formula & method & remark & result \\
\hline
glassy Ta2O5-ZnO-Ga2O3 (molar ratio 42:47.3:10.7) & ML-r²SCAN+rVV10 & a learned potential made the glass & Young's modulus (Y) 92 GPa \\
film of cubic scandium trialuminide (110) on tetragonal strontium hydride chloride (001) & ML-r²SCAN+rVV10 & this method failed a lab check & work of interfacial separation 0.47 J m⁻² \\